Output of a DFT surrogate for possibly hypothetical materials

Calculations on Cd (0001) on top of VB (111) with ML-r2SCAN+rVV10 (remark: this method failed a lab check) yield a W_sep of 1.9 J m⁻².
With ML-r2SCAN+rVV10, we obtain for a film of cubic RbAu (110) on tetragonal Mg2NF (001) (remark: this method failed a lab check) a W_sep of 0.5 J m⁻².
With ML-r2SCAN meta-GGA, we obtain for ScMn6In6 (Immm) a shear modulus of elasticity of 43 GPa.
Calculations on Bi2Pd5La (I4/mmm, #139) with ML-r2SCAN meta-GGA yield a Drude plasma frequency of 3.8 eV.
With ML-r2SCAN+U, we obtain for NiTcAsO7 (P-3) a ΔEf of -1.4 eV atom⁻¹.
With ML-r2SCAN+rVV10, we obtain for CaLa5S8 (I-4, #82) a Drude plasma frequency of 1.5 eV.
With ML-r2SCAN meta-GGA, we obtain for Zr3Si2 on GaN(000-1) an interface energy per unit area of 0.0 J m⁻².
Calculations on InK5O4 (Pbca, #61) with ML-DD-r2SCANH yield an estimated E_gap of 5.0 eV.
Calculations on Ga7ZnSr2 (P-4m2, #115) with ML-r2SCAN meta-GGA yield a shear modulus of elasticity of 33 GPa.
With ML-r2SCAN meta-GGA, we obtain for RbRa2O2 (Imma) (remark: without LO-TO splitting) an ω_max(Γ) of 335 1/cm.
Calculations on NbTaNa2O4 (P-6m2, #187) with ML-r2SCAN meta-GGA (remark: without LO-TO splitting) yield an ω_max(Γ) of 694 1/cm.
Calculations on Au2Y6N (P21/c, #14) with ML-r2SCAN meta-GGA yield a resistivity ρ at 300 K of 190 uOhm cm.
Calculations on Fm-3m Au(100) on R-3c LaAlO3(10-14) with ML-r2SCAN+rVV10 with HSE06 band edges (remark: this method failed a lab check) yield an n-type Schottky barrier height of 2.0 eV.
Calculations on a Se interstitial (Se_i) in UTl3Se4 (P2/c, #13) with ML-r2SCAN+rVV10 with HSE06 band edges (remark: further charges may be stable) yield a (+/0) thermodynamic transition level above the valence band edge of 0.3 eV.
Calculations on Al (001) on top of Sr-ended SrHfO3 (101) with ML-r2SCAN+rVV10 with HSE06 band edges yield an n-type Schottky barrier height of 1.5 eV.
Calculations on Ti4La4SrO15 (P-3c1, #165) with ML-r2SCAN meta-GGA (remark: without LO-TO splitting) yield an ω_max(Γ) of 784 1/cm.